Surrogate-model predictions

When the C interstitial adjacent to the Sn-on-Mg substitution in MgO (space group Fm-3m) is calculated with ML-estimated HSE06 (remark: shallow levels aren't counted), the 0/-1 level relative to the VBM is 5.23 eV.

We ran ML-HSE06 on a complex of Se substituting for O and an interstitial Cu atom at nearest-neighbour separation in polar orthorhombic HfO2 (remark: shallow levels aren't counted) and found that its +7/+6 ionization level above the VBM is 0.31 eV.

We ran ML-HSE06 on Fe on the Ge sublattice as a nearest neighbour of one F atom in an interstitial position in tetragonal GeO2 (remark: shallow levels aren't counted) and found that its ε(-1/-2) referenced to the valence band edge is 2.21 eV.

We ran estimated HSE06 on substitutional Re on the C site adjacent to Ga occupying one C site in C (space group Fd-3m) (remark: shallow levels aren't counted) and found that its (+1/0) level measured from the valence band maximum is 3.53 eV.